Machine-learning estimates for real and hypothetical materials (not simulated directly)

ML-r2SCAN+rVV10 run on film of α-Al(100) on tetragonal barium orthoplumbate (001) (remark: this method failed a lab check) finished: interface separation energy = 2.22 J/m²
ML-HSE06 + spin-orbit coupling run on interface of AlGaN (43.75% Al) with InAlN (18.75% In), (10−10) orientation, at the in-plane lattice constant of GaN (remark: this method failed a lab check) finished: valence band discontinuity ΔE_v (positive if higher in Al0.4375Ga0.5625N) = 0.04 eV
ML-HSE06 + spin-orbit coupling run on interface of gallium nitride with MgZnO (12.5% Mg), (0001) orientation, at the in-plane lattice constant of GaN (remark: this method failed a lab check) finished: valence band discontinuity ΔE_v (positive if higher in GaN) = 0.00 eV
ML-DFT-r2SCAN run on Ti5Ta3N9 [P1] finished: intrinsic resistivity at 300 K = 61 μΩ cm
ML-DFT-r2SCAN run on Sc2Sn3 [Fdd2] finished: bulk modulus B = 69 GPa
ML-r2SCAN+rVV10 run on NaYMo2O8 [I-4] finished: electron effective mass = 2.20 m₀
ML-r2SCAN+U run on EuCo3O6 [C2/m] finished: enthalpy of formation = -1.73 eV atom⁻¹
an ML model of a dielectric-dependent hybrid + spin-orbit coupling run on SrHf0.5Ti0.5O3/AgNb0.75Sb0.25O3 on SrHf0.25Ge0.75O3(001) (remark: this method failed a lab check) finished: conduction band discontinuity ΔE_c (positive if higher in AgNb0.75Sb0.25O3) = -1.49 eV
ML-DFT-r2SCAN run on ZrTaNb12Fe3Co5 [P1] finished: enthalpy of formation = -0.01 eV atom⁻¹
ML-DFT-HSE06 run on CsSbVO6 [P21/c] finished: estimated energy band gap = 3.15 eV
ML-DFT-r2SCAN run on Mg3PdGa12 [P4/mmm] finished: rigidity modulus = 11.9 GPa
ML-DFT-r2SCAN run on ThFe2P2 [P3221] finished: enthalpy of formation = -0.86 eV atom⁻¹